formula, symmetry, theory, high-frequency dielectric constant ε∞
Br12 Fe1 Hf2 Mn1, P-31c, ML-r2SCAN+U+rVV10 and HSE06, 3.83